Machine-learning estimates, not calculations

formula	theory	remark	work of separation [J/m²]
cubic ZrIr<sub>3</sub>(100)/tetragonal Si<sub>3</sub>Ge(210) [diamond structure (310)] interface	estimated r2SCAN+rVV10	this method failed a lab check: work of separation	4.96
tetragonal niobium phosphide (001)/tantalum nitride (10-11) (P-62m) interface	estimated r2SCAN+rVV10	-	3.76
orthorhombic silver sulfate (011)/tetragonal Si<sub>3</sub>Ge(110) [diamond structure (100)] interface	estimated r2SCAN+rVV10	-	1.84
cubic beryllium sulfide (110)/orthorhombic calcium titanate (100) interface	estimated r2SCAN+rVV10	-	0.57
cubic scandium monosulfide (100)/cubic lead(111) interface	estimated r2SCAN+rVV10	-	0.63
Fm-3m InTe(111) on I-4 Ni3P(110)	estimated r2SCAN+rVV10	-	1.54
Pm-3m TiIr3(110) on Pm-3m PbTiO3(100)	estimated r2SCAN+rVV10	this method failed a lab check: work of separation	2.47
rhombohedral magnesium cyanamide (01-12)/rhombohedral ferric oxide (10-11) interface	estimated r2SCAN+rVV10	-	0.78
Fm-3m TaN(100) on P4/mmm MnGa(001)	estimated r2SCAN+rVV10	-	2.96
orthorhombic Pd<sub>3</sub>S(001)/hexagonal tungsten carbide (11-20) interface	estimated r2SCAN+rVV10	-	3.4
hexagonal zirconium(0001)/cubic scandium fluoride (110) interface	estimated r2SCAN+rVV10	this method failed a lab check: work of separation	1.26
tetragonal TaRu(110)/hexagonal magnesium diboride (0001) interface	estimated r2SCAN+rVV10	-	6.12
rhombohedral molybdenum diboride (01-12)/orthorhombic platinum monogermanide (001) interface	estimated r2SCAN+rVV10	-	2.64
hexagonal SrPd<sub>5</sub>(10-10)/cubic lithium bromide (100) interface	estimated r2SCAN+rVV10	this method failed a lab check: work of separation	0.57
orthorhombic Na<sub>2</sub>PtO<sub>2</sub>(011)/orthorhombic thallium fluoride (001) interface	estimated r2SCAN+rVV10	-	0.58
orthorhombic hafnium monosilicide (110)/cubic silicon(110) interface	estimated r2SCAN+rVV10	this method failed a lab check: work of separation	2.59